| crystal | method | remark | interfacial work of separation [J/m2] |
|---|---|---|---|
| Mo(110)/NaF(110) (rock salt type) interface | ML-r2SCAN+rVV10 | this method failed a lab check | 0.74 |
| Cd(0001)/Ti-terminated TiB2(0001) (aluminium diboride type) interface | ML-r2SCAN+rVV10 | this method failed a lab check | 3.02 |
| Al3Sc(111)/HfO2(−111) (baddeleyite structure) interface | ML-r2SCAN+rVV10 | this method failed a lab check | 1.22 |
| AgMg(110)/LaGaO3(120) (orthorhombic perovskite type) interface | ML-r2SCAN+rVV10 | this method failed a lab check | 1.34 |
| Bi(0001)/RuB2(210) (ruthenium diboride type) interface | ML-r2SCAN+rVV10 | this method failed a lab check | 1.21 |
| Ni(111)/Pd2Si(10−11) (Fe2P type) interface | ML-r2SCAN+rVV10 | this method failed a lab check | 3.19 |
| Rh(111)/ZrC(001) (rock salt type) interface | ML-r2SCAN+rVV10 | this method failed a lab check | 3.57 |
| Cu3Au(111)/V-terminated V3Si(111) (A15 type) interface | ML-r2SCAN+rVV10 | this method failed a lab check | 3.35 |
| Rh(001)/BaWO4(001) (scheelite type) interface | ML-r2SCAN+rVV10 | this method failed a lab check | 0.98 |
| Au(111)/Na2O(111) (antifluorite type) interface | ML-r2SCAN+rVV10 | this method failed a lab check | 0.66 |
| Sr(111)/Ru-terminated RuSi(111) (caesium chloride type) interface | ML-r2SCAN+rVV10 | this method failed a lab check | 2.28 |
| Sr(111) on NiGe(210) (MnP structure) | ML-r2SCAN+rVV10 | this method failed a lab check | 2.11 |
| Au(111) on Y2O3(110) (bixbyite structure) | ML-r2SCAN+rVV10 | this method failed a lab check | 0.98 |
| Mo(110) on YAlO3(001) (orthorhombic perovskite structure) | ML-r2SCAN+rVV10 | this method failed a lab check | 1.98 |
| Tl(0001) on SnO2(101) (rutile structure) | ML-r2SCAN+rVV10 | this method failed a lab check | 1.12 |
| Pb(001)/IrSi(010) (MnP type) interface | ML-r2SCAN+rVV10 | this method failed a lab check | 1.76 |
| Ni(111)/CaF2(110) (fluorite type) interface | ML-r2SCAN+rVV10 | this method failed a lab check | 0.60 |
| Ce(001) on LaScO3(010) (orthorhombic perovskite structure) | ML-r2SCAN+rVV10 | this method failed a lab check | 2.13 |
| K(110)/ReB2(11−20) (rhenium diboride type) interface | ML-r2SCAN+rVV10 | this method failed a lab check | 1.44 |
| CoAl(110)/BaO-terminated BaZrO3(001) (cubic perovskite type) interface | ML-r2SCAN+rVV10 | this method failed a lab check | 0.85 |
| Pt3Sn(111) on Mo2N(001) (anti-anatase structure) | ML-r2SCAN+rVV10 | this method failed a lab check | 3.29 |
| NiAl(110) on Ta2C(01−11) (anti-CdI2 structure) | ML-r2SCAN+rVV10 | this method failed a lab check | 3.32 |
| Au(111) on ZrN(110) (rock salt structure) | ML-r2SCAN+rVV10 | this method failed a lab check | 2.70 |
| Mo(110)/TaN(10−10) (tungsten carbide structure) interface | ML-r2SCAN+rVV10 | this method failed a lab check | 3.65 |